Surrogate-model predictions

Q: What does estimated HSE06 give for a nearest-neighbor pair of Sr in place of one Hf atom and a Ca atom occupying a Hf site in polar orthorhombic HfO2 (remark: shallow levels aren't counted)?
A: The -2/-4 charge-state transition energy above the VBM is 1.81 eV.

Task: estimate the ML-predicted HSE06 result for a Zn_B substitution beside a strontium atom occupying a boron site in cubic BAs (F-43m) (remark: shallow levels aren't counted).
Answer: 0/-1 ionization level above the VBM 0.93 eV

Q: What does ML-predicted HSE06 give for a Cr atom at an interstitial site beside C replacing an O atom in rutile SnO2 (P42/mnm)?
A: The pair binding energy at total charge +8 is -3.02 eV.

Task: estimate the ML-predicted HSE06 result for the Cl_N-Si_Al pair in wurtzite AlN (remark: shallow levels aren't counted).
Answer: thermodynamic +1/0 level above the valence band 5.31 eV

Q: What does ML-estimated HSE06 give for the Al_Zr-V_Zr complex in monoclinic ZrO2 (P21/c) (remark: shallow levels aren't counted)?
A: The depth of the -1/-3 level below the CBM is 3.15 eV.

Q: What does ML-predicted r2SCAN give for vacancy-assisted Na on N sites (with V_N) in rock-salt ZrN?
A: The hopping barrier for long-range diffusion is 3.56 eV.

Q: What does surrogate HSE06 give for Ca on Ga's site next to Hf on Ga's site in wurtzite GaN (P63mc)?
A: The stabilization energy of the pair in Ca_Ga(0) + Hf_Ga(+1) → Ca_Ga–Hf_Ga(+1) is 0.24 eV.

Q: What does ML-predicted HSE06 give for a complex of Zn on the Si site and an extra, interstitial Be atom in silicon (remark: shallow levels aren't counted)?
A: The transition level above valence band (+1/0) is 0.06 eV.

Task: estimate the ML-estimated HSE06 result for the Sr_Sn-V_O pair in alpha-SnO (P4/nmm) (remark: shallow levels aren't counted).
Answer: ε(+2/0) referenced to the valence band edge 0.38 eV

Task: estimate the ML-predicted HSE06 result for Hf_i [+1] in GaAs (zinc-blende).
Answer: migration energy 2.1 eV

Task: estimate the ML-estimated r2SCAN result for mobile interstitial Ni in the +3 charge state in orthorhombic YF3.
Answer: migration energy 1.96 eV

Q: What does estimated HSE06 give for a nearest-neighbor pair of a Li_Mo substitution and F replacing a S atom in 2H-MoS2 (P63/mmc)?
A: The binding energy of the complex formed via F_S(0) + Li_Mo(-2) → F_S–Li_Mo(-2) is 2.23 eV.